Surrogate-model predictions

ML-predicted r2SCAN+rVV10 run on interface between Ir(001) and HfSi2(101) (C49 structure) (remark: this method has passed no lab check, and failed one on pairs that react) finished: work of separation = 5.13 J/m²
ML-predicted r2SCAN+rVV10 run on P-31c Ti6O(0001) on Fm-3m Xe(110) (remark: this method failed a lab check: work of separation) finished: work of separation = 0.28 J/m²
ML-predicted r2SCAN+rVV10 run on interface between Y(0001) and MoC(10−11) (tungsten carbide structure) (remark: this method has passed no lab check, and failed one on pairs that react) finished: work of separation = 3.37 J/m²
ML-predicted r2SCAN+rVV10 run on Ir2Si(001)/CaGa4O7(110) junction (remark: this method failed a lab check: work of separation) finished: work of separation = 1.98 J/m²
ML-predicted r2SCAN+rVV10 run on YB2(10-11)/NdPt2(110) junction finished: work of separation = 3.02 J/m²
ML-predicted r2SCAN+rVV10 run on CsS(011)/ScN(100) junction finished: work of separation = 0.35 J/m²
ML-predicted r2SCAN+rVV10 run on Ir3Ge7(100)/KPrS2(10-14) junction (remark: this method failed a lab check: work of separation) finished: work of separation = 0.88 J/m²
ML-predicted r2SCAN+rVV10 run on AlN(10-10)/CuGaO2(01-12) junction finished: work of separation = 1.49 J/m²
ML-predicted r2SCAN+rVV10 run on CuAl2(101)/Ag(111) junction finished: work of separation = 2.12 J/m²
ML-predicted r2SCAN+rVV10 run on AuSn4(001)/NaH(100) junction (remark: this method failed a lab check: work of separation) finished: work of separation = 0.45 J/m²
ML-predicted r2SCAN+rVV10 run on FeNi3(111)/TaO2(101) junction finished: work of separation = 2.91 J/m²
ML-predicted r2SCAN+rVV10 run on P-421c Pd4S(100) on R-3m MgAl2Se4(0001) (remark: this method failed a lab check: work of separation) finished: work of separation = 0.81 J/m²
ML-predicted r2SCAN+rVV10 run on Ca(111) on PtSi(011) (MnP structure) (remark: this method has passed no lab check, and failed one on pairs that react) finished: work of separation = 2.64 J/m²
ML-predicted r2SCAN+rVV10 run on MgAu(111)/SrSi6N8(010) junction (remark: this method failed a lab check: work of separation) finished: work of separation = 1.57 J/m²
ML-predicted r2SCAN+rVV10 run on TiTe2(0001)/Mg2Si(111) junction (remark: this method failed a lab check: work of separation) finished: work of separation = 0.69 J/m²
ML-predicted r2SCAN+rVV10 run on Pd(110)/V3S(110) junction finished: work of separation = 3.64 J/m²
ML-predicted r2SCAN+rVV10 run on ZrMo2(100)/BiTi8O7(010) junction finished: work of separation = 2.63 J/m²
ML-predicted r2SCAN+rVV10 run on Cmcm ZrSi2(001) on P42/mnm MoO2(100) finished: work of separation = 1.79 J/m²
ML-predicted r2SCAN+rVV10 run on interface between Pd(111) and Sb2O3(100) (valentinite structure) (remark: this method failed a lab check: a work of adhesion's change between two substrates) finished: work of separation = 0.89 J/m²
ML-predicted r2SCAN+rVV10 run on bcc W(111)/Ru2Si(001) junction finished: work of separation = 5.6 J/m²
ML-predicted r2SCAN+rVV10 run on V3Ge(110)/Pt3Si(110) junction finished: work of separation = 5.29 J/m²
ML-predicted r2SCAN+rVV10 run on WN(0001)/Ba2ZrO4(001) junction (remark: this method failed a lab check: work of separation) finished: work of separation = 1.26 J/m²
ML-predicted r2SCAN+rVV10 run on Ti2AlC(0001)/PrPt2(111) junction finished: work of separation = 3.78 J/m²
ML-predicted r2SCAN+rVV10 run on Pt(100)/Ca2Sn(001) junction (remark: this method failed a lab check: work of separation) finished: work of separation = 3.3 J/m²
ML-predicted r2SCAN+rVV10 run on YAlO3(100)/ZrS3(001) junction finished: work of separation = 0.49 J/m²
ML-predicted r2SCAN+rVV10 run on Fm-3m Ir(111) on I-4 InPS4(100) (remark: this method failed a lab check: work of separation) finished: work of separation = 1.78 J/m²
ML-predicted r2SCAN+rVV10 run on tetragonal YSi2(103)/Sr2TiO4(001) junction (remark: this method failed a lab check: work of separation) finished: work of separation = 0.88 J/m²
ML-predicted r2SCAN+rVV10 run on TaC(100)/AuZn(110) junction finished: work of separation = 1.82 J/m²
ML-predicted r2SCAN+rVV10 run on Zr2InN(0001)/HfIr3(100) junction finished: work of separation = 6.49 J/m²
ML-predicted r2SCAN+rVV10 run on PdCu3(100)/MnTiO3(0001) junction (remark: this method failed a lab check: work of separation) finished: work of separation = 1.37 J/m²
ML-predicted r2SCAN+rVV10 run on PdGa(111)/Mg(10-10) junction finished: work of separation = 2.5 J/m²
ML-predicted r2SCAN+rVV10 run on ZrSiS(001)/Fe(100) junction finished: work of separation = 1.8 J/m²